Approximate values from a learned model for possibly hypothetical materials (not calculations):

- gallium(II) sulfide (GaS) (Pnnm), (101) facet: ML-r2SCAN+rVV10 estimated surface gap 2.14 eV
- (001) BaInF6 surface (P-1): ML-r²SCAN estimated surface gap 1.15 eV
- (011) BiAsS4 surface (Ibca): ML-r2SCAN+rVV10 estimated surface gap 1.36 eV
- Ba3GaPS7 (Pnma), (102) surface: ML-r2SCAN+rVV10 estimated surface gap 2.03 eV
- (10-14) In6WO12 surface (R-3): ML-r²SCAN estimated surface gap 2.17 eV
- (010) KNdGeS4 surface (P2_1): ML-r2SCAN+rVV10 (remark: 4f levels left out) estimated surface gap 2.59 eV
- (100) BiGaO3 surface (Pna2_1): ML-r²SCAN estimated surface gap 3.09 eV
- selenium (Se) (P3_121), (10-10) facet: ML-r2SCAN+rVV10 estimated surface gap 1.04 eV
- (001) In2SiSe surface (I-42d): ML-r²SCAN estimated surface gap 0.69 eV
- CaNbF6 (C2/m), (131) surface: ML-r²SCAN estimated surface gap 0.27 eV
- BaCuGe4O10 (P4/ncc), (001) surface: ML-r²SCAN estimated surface gap 1.75 eV
- zirconium orthosilicate (ZrSiO4) (I4_1/a), (001) facet: ML-r²SCAN estimated surface gap 4.52 eV
- B (P63/mmc), (10-10) surface: ML-r²SCAN estimated surface gap 0.05 eV
- (210) Ca3AsP surface (Pm-3m): ML-r²SCAN estimated surface gap 0.74 eV
- CaB2N2H10 (C2), (101) surface: ML-r2SCAN+rVV10 estimated surface gap 4.15 eV
- (010) LiInTeS surface (Cc): ML-r2SCAN+rVV10 estimated surface gap 1.96 eV
- gallium niobate (GaNbO4) (P3_121), (10-11) facet: ML-r²SCAN estimated surface gap 4.12 eV
- (001) BaLaCuS3 surface (Pnma): ML-r2SCAN+rVV10 estimated surface gap 1.22 eV
- (001) MgGe(PO4)2 surface (C2/m): ML-r²SCAN estimated surface gap 3.81 eV
- La4N2O3 (Pnnm), (031) surface: ML-r²SCAN estimated surface gap 1.21 eV
- Fe2Al4O9 (P-3c1), (10-11) surface: ML-r²SCAN estimated surface gap 1.63 eV
- scandium dioxide (ScO2) (P-3m1), (0001) facet: ML-r2SCAN+U+rVV10 estimated surface gap 2.75 eV
- (001) BaS4Te2 surface (Pnma): ML-r2SCAN+rVV10 estimated surface gap 0.93 eV
- (001) NaCrS4 surface (I4_1/a): ML-r2SCAN+U estimated surface gap 0.99 eV